crystal; symmetry; theory; result
orthorhombic BaRhOF4; Fdd2, No. 43; ML-r2SCAN+U; magnetic moment 0.116 μB/atom
orthorhombic SrTm2Se4; Pnma, No. 62; ML-r2SCAN+rVV10; highest longitudinal phonon frequency at gamma 230 cm-1